ML estimates for materials that may not exist

We ran ML-r2SCAN+rVV10 on RbPO2Te (space group P-1) (at T = 300 K) and found that its isotopically pure lattice thermal conductivity is 0.65 W/(m K).
When InAl2Si3SbAs2 (space group P-1) (at T = 300 K) is calculated with ML-DFT-r2SCAN, the isotopically pure lattice thermal conductivity is 15.5 W/(m K).
We ran ML-DFT-r2SCAN on BiCs3O4 (space group Pnma) and found that its mean lattice thermal conductivity with one isotope of each element at 300 K by the Boltzmann equation in r2SCAN is 0.51 W/(m K).
When InCuO2 (space group R-3m) (temperature: 300) is calculated with ML-DFT-r2SCAN, the mean lattice thermal conductivity with one isotope of each element at 300 K by the Boltzmann equation in r2SCAN is 31.6 W/(m K).
When GeSeS (space group P-1) (at T = 300 K) is calculated with ML-DFT-r2SCAN, the isotopically pure lattice thermal conductivity is 2.91 W/(m K).
When NbKCs2O4 (space group P2_1/m) (at T = 300 K) is calculated with ML-DFT-r2SCAN, the isotopically pure lattice thermal conductivity is 0.67 W/(m K).
We ran ML-DFT-r2SCAN on Cd3Ga3P3Se2S (space group Pca21) (temperature: 300) and found that its mean lattice thermal conductivity with one isotope of each element at 300 K by the Boltzmann equation in r2SCAN is 7.4 W/(m K).
When NiSnF6 (space group R-3) (at 300 K) is calculated with ML-r2SCAN+U, the isotopically pure lattice thermal conductivity is 7.7 W/(m K).
When K12Rb2Se7 (space group Ima2) is calculated with ML-r2SCAN+rVV10, the mean lattice thermal conductivity with one isotope of each element at 300 K by the Boltzmann equation in r2SCAN is 0.74 W/(m K).
When Cu2GaCrO4 (space group P-3m1) is calculated with ML-DFT-r2SCAN, the mean lattice thermal conductivity with one isotope of each element at 300 K by the Boltzmann equation in r2SCAN is 42 W/(m K).
We ran ML-DFT-r2SCAN on Cu2HgZn2Si2Te8 (space group P-4) (temperature: 300) and found that its mean lattice thermal conductivity with one isotope of each element at 300 K by the Boltzmann equation in r2SCAN is 2.38 W/(m K).
We ran ML-DFT-r2SCAN on Ga2MgSiAs4 (space group P-1) (at T = 300 K) and found that its isotopically pure lattice thermal conductivity is 15.7 W/(m K).
We ran ML-DFT-r2SCAN on CdPbGeO5 (space group C2/c) (temperature: 300) and found that its mean lattice thermal conductivity with one isotope of each element at 300 K by the Boltzmann equation in r2SCAN is 2.48 W/(m K).
We ran ML-DFT-r2SCAN on Ag2Al2SeS3 (space group C2) and found that its mean lattice thermal conductivity with one isotope of each element at 300 K by the Boltzmann equation in r2SCAN is 0.84 W/(m K).
We ran ML-r2SCAN+U on Ni8GdAc7O20 (space group R3m) (at T = 300 K) and found that its isotopically pure lattice thermal conductivity is 2.02 W/(m K).
We ran ML-DFT-r2SCAN on SrCa3Be2O6 (space group Cmce) (at 300 K) and found that its isotopically pure lattice thermal conductivity is 3.18 W/(m K).